Properties predicted by machine learning for real and hypothetical materials (not simulated directly):

AsInTe<sub>3</sub> (P3m1) by ML-r²SCAN+rVV10 -> formation energy from the elements -0.16 eV/atom
BiGa<sub>2</sub>Pd<sub>9</sub> (P4/mmm) by ML-r2SCAN meta-GGA -> bulk modulus 163 GPa
CuS3O9 (Cc) by ML-r2SCAN meta-GGA (remark: without LO-TO splitting) -> highest optical phonon frequency at Γ 1359 cm-1
PtSn/ZnO(10-10) contact by ML-r²SCAN with HSE06 band edges (remark: this method failed a lab check) -> n-type Schottky barrier height 0.07 eV